Predictions of a model fitted to DFT for real and hypothetical materials (not simulated directly):

[ML-HSE06+SOC] In0.0625Ga0.9375As/Al0.625Ga0.375As on In0.4375Ga0.5625As(001) (remark: this method failed a lab check): hole barrier from the first layer into the second = 0.3 eV